These calculated values have been blurred a little, so none is exact

crystal & symmetry & case & functional & remark & result \\
\hline
quartz (SiO2) & P3221 & nearest-neighbour pair of the O vacancy and C substituting for O & approximate HSE06 & C_O–v_O(+2) has rearranged away from the named sites; the host may rearrange around C_O–v_O(+2); a lower state of C_O–v_O(+2) may be missing; C_O–v_O(+2) may not be converged; C_O–v_O(+1) has rearranged away from the named sites & transition level for +2/+1 relative to the VBM 0.71 eV \\
baddeleyite-type HfO2 & - & nearest-neighbor pair of a Sn_Hf substitution and In in place of one Hf atom & approximate HSE06 & - & (-1/-3) level measured from the valence band maximum 4.98 eV \\
corundum (Al2O3) & - & N on O's site next to a vacancy of O & approximate HSE06 & - & transition level above valence band (+2/+1) 1.22 eV \\